Output of a DFT surrogate (not first-principles results).

- NbZrAlOx glass (Nb:Zr:Al = 55:25:20): ML-r2SCAN meta-GGA (remark: a learned potential made the glass) static dielectric constant 19.5
- Cs2RbPa9N12O6 (P-1, no. 2), Sn_{O} defect: ML-DD-RSH-CAM (remark: further charges may be stable) transition level above valence band (+1/0) 1.88 eV
- hexagonal MoN(10-10)/tetragonal Ba2OTe(001): ML-r2SCAN+rVV10 with HSE06 band edges (remark: this method failed a lab check) electron barrier 0.58 eV
- crystalline Nb3ZrN4 deposited on a-HfO2, with 7 O/nm² at the interface: ML-r2SCAN meta-GGA (remark: a learned potential made the glass) unrelaxed work of separation 4.29 J/m²
- hexagonal WC(10-10)/triclinic In4Sn3O12(001): ML-r2SCAN+rVV10 with HSE06 band edges (remark: this method failed a lab check) electron barrier -0.33 eV
- LaRh3 on GaSb(110): ML-r2SCAN with HSE06 band edges (remark: this method failed a lab check) electron barrier 0.36 eV
- CuHBS3O12 (P-1, no. 2): ML-r2SCAN+U bulk modulus 32.5 GPa
- ordered RbNaTe0.5S0.5 (P4mm, no. 99): ML-r2SCAN+rVV10 mean electron mass 0.28 m_e
- monolayer h-BN on Ca2N: ML-r2SCAN+rVV10 unrelaxed work of separation 0.42 J/m²
- Li2MgF4 (I4/mmm, no. 139): ML-HSE06 hybrid DFT estimated band gap 9.63 eV
- a-Nb0.7Al0.3O2.2 on 1L-MoSe2: ML-r2SCAN with hybrid band edges (remark: a learned potential made the glass; this method failed a lab check) electron barrier 0.23 eV
- Sr5BaS6 (C2/m): ML-r2SCAN and r2SCAN+rVV10 electronic permittivity 4.34
- Ir(001)/KCl(001) interface: ML-r2SCAN+rVV10 (remark: this method failed a lab check) work of separation 0.54 J/m²
- Ta3AsP6O24 (R3, no. 146): ML-HSE06 hybrid DFT estimated band gap 3.98 eV
- NbNi3 on GaP(001): ML-r2SCAN with HSE06 band edges (remark: this method failed a lab check) electron barrier 1.21 eV
- fcc Pt(100) grown on rhombohedral SrSn2As2(0001): ML-r2SCAN+rVV10 (remark: this method failed a lab check) work of separation 2.44 J/m²
- SrScNpO6 (P-31c, no. 163), v_{O}^{×} defect, oxygen chemical potential at its upper limit: ML-r2SCAN meta-GGA defect formation energy 2.40 eV
- Mg2VSbO6 (R3): ML-r2SCAN+U mean electron mass 8.9 m_e
- CaMg3V2Zn (Imm2, no. 44): ML-r2SCAN meta-GGA estimated band gap 0.00 eV
- KEuAt3(100) surface (Pnma, no. 62), from the bulk band edges: ML-r2SCAN+rVV10 ionization energy 3.95 eV
- largely disordered ScTc deposited on a-ZrO2, with 2 O/nm² at the interface: ML-r2SCAN meta-GGA (remark: a learned potential made the glass; this method failed a lab check) effective work function 3.48 eV
- Ag(110)/1L-WSi2N4 contact: ML-r2SCAN+rVV10 unrelaxed work of separation 0.43 J/m²
- K2MgNiF6 (P4/mmm, no. 123): ML-r2SCAN+U energy of formation -3.14 eV/atom
- Fe3GdTi4O12 (R3m, no. 160): ML-r2SCAN+U energy of formation -2.85 eV/atom